README: all listed values are machine-learned estimates of what the stated method would give and should not be cited as calculations or measurements. Some random noise has been added.

Question: For one W atom in an interstitial position at the plane of contact between amorphous Ta0.6Si0.4O2.3 and Si(001) (remark: an idealized interface; a learned potential made the glass), what is the segregation energy (energy change on moving the dopant from inside the semiconductor to its most stable interface site) in estimated r2SCAN? Answer: 0.0 eV.
Using estimated HSE06, we find that the interstitial-to-cluster binding energy for the Ag interstitial trapped by a vacancy whose nearest neighbours include three Be in germanium (remark: all defects neutral) is 2.77 eV.
Note on the complex formed when an interstitial Co atom joins a complex of one vacancy and one Be on adjoining lattice sites in Si (Fd-3m): attachment energy (one extra neutral interstitial joining a neutral cluster, positive if bound) with estimated HSE06 is 3.2 eV.
Density functional theory with estimated r2SCAN puts the interface segregation energy (referenced to the dopant inside the semiconductor, negative if the best interface site attracts it) for the Na_i defect at the plane of contact between WC (WC type) and Ge(111) (remark: an idealized interface) at about 0.5 eV.
